Sc<sub>2</sub>NiGe<sub>2</sub> (P4/mbm, No. 127)
functional: ML-hybrid DFT (HSE06)
estimated bandgap energy: 0.00 eV

cubic AlP(100) deposited on cubic Ta(110)
functional: ML-r2SCAN+rVV10
remark: this method failed a lab check
work of separation (WoS): 3.68 J/m²